# Machine-learning estimates (not calculations)

crystal  space group  system  functional  remark  result
glassy (Nb2O5)0.439(HfO2)0.302(TeO2)0.259  -  -  ML-r2SCAN+rVV10  a learned potential made the glass  ρ 5.40 g/cm3
ordered SmTe0.75Se0.25  R-3m  -  ML-HSE06  4f levels left out  estimated energy gap 0.00 eV
glassy Ge20As18Se62 (at.%)  -  -  ML-r2SCAN+rVV10  a learned potential made the glass  modulus of elasticity 14.9 GPa
SrWO4  P21  Sr and O on each other's sites, charge: 0  ML-r2SCAN  -  ΔE for site exchange of a nearby atom pair 8.05 eV
AgGaTe2  I-42d  Si on Ga's site, in the growth that favours it most  ML-r2SCAN+rVV10 with HSE06 band edges  further charges may be stable  formation energy with the Fermi level at midgap 0.66 eV
R-3m CuAlO2(01-12) on Pm-3m Na3OCl(110)  -  -  ML-r2SCAN+rVV10 with HSE06 band edges  -  VBO (CuAlO2 relative to Na3OCl) -1.07 eV
C10H10ClNS  P-1  -  ML-r2SCAN+rVV10  -  effective mass of holes 7.5 m_0
BiSbSe3  Pnma  (2 0 1) facet  ML-r2SCAN+rVV10  -  surface formation energy 0.29 J/m²
glassy (Al2O3)0.646(MgO)0.23(Ta2O5)0.071(Y2O3)0.053  -  -  ML-r2SCAN  a learned potential made the glass  formation energy per atom -3.12 eV per atom
hexagonal ZrB2(0001)/orthorhombic RbO(011)  -  -  ML-r2SCAN+rVV10  this method failed a lab check  work of separation 0.80 J/m²
NbAl4Sc3La8O24  P4/m  -  ML-r2SCAN  -  shear elastic modulus 95 GPa
CdZnS2  P-4m2  In on Cd's site  ML-HSE06  further charges may be stable  E(+1/0) - E_VBM 2.54 eV
Ti2PdBa4O10  Cmce  -  ML-r2SCAN  -  high-frequency dielectric constant 4.79
ThLa2O5  R-3m  Zn interstitial  an ML model of the study of a defect (r2SCAN, against HSE06's band edges)  further charges may be stable  ΔHf of the defect at EF = E_VBM + Eg/2 in its most favorable growth limit 1.59 eV
Ca3N2  P-3m1  (0001) facet  ML-r2SCAN  -  surface formation energy 0.46 J/m²
AuNi2Ca2  Immm  (4 1 1) facet  ML-r2SCAN  -  electron work function 3.12 eV
LiC2O2  C2/m  F on O's site  ML-r2SCAN with HSE06 band edges  further charges may be stable  E(+1/0) - E_VBM 1.75 eV
Ga2GeS  Pna2_1  -  ML-r2SCAN  -  compression modulus 63 GPa
K10Sb2Te6As5  P6422  -  ML-r2SCAN+rVV10  -  heat of formation -0.79 eV per atom
Pt  Fm-3m  dilute Ba solute  ML-r2SCAN  -  solution energy referenced to the solute's elemental chemical potential 1.43 eV
glassy Bi40Sb34Te26 (at.%)  -  -  ML-r2SCAN  a learned potential made the glass  static relative permittivity 41.8
MnP-type NiGe(210)/Al(111) interface  -  -  ML-r2SCAN+rVV10  this method failed a lab check  work of separation 2.11 J/m²
Si0.0625Ge0.9375–Si0.625Ge0.375 heterointerface grown on Ge(001)  -  -  ML-HSE06 with spin–orbit coupling  this method failed a lab check  VBO (Si0.0625Ge0.9375 relative to Si0.625Ge0.375) 0.30 eV
Pd5LaSi2  Immm  -  ML-r2SCAN  -  estimated energy gap 0.00 eV
glassy Ge27Si14Te13Se46 (at.%)  -  -  ML-r2SCAN+D3  a learned potential made the glass  estimated E_gap (excl. tail states) 1.57 eV
TiBa7N6  Pbcn  (0 0 1) facet  ML-r2SCAN+rVV10  -  ionization potential (IP) 1.54 eV
Gd2Bi3PAu  Cmmm  -  ML-r2SCAN+rVV10  -  compression modulus 69 GPa
Sc8Ru2Ag  Imm2  neutral Ag vacancy, Ag-rich  ML-r2SCAN  -  ΔEf 1.72 eV
Cmcm NiB(010) on R-3c AlF3(01-12)  -  -  ML-r2SCAN+rVV10 with HSE06 band edges  this method failed a lab check  n-SBH 2.44 eV
glassy Ge11Te36Se53 (at.%)  -  -  an ML model of a learned potential  -  ρ 4.73 g/cm3
Ru2NiCuNb5Ta5  I4/mmm  -  ML-r2SCAN  -  estimated energy gap 0.00 eV
GaNiRh2  Fm-3m  -  ML-r2SCAN  -  heat of formation -0.39 eV per atom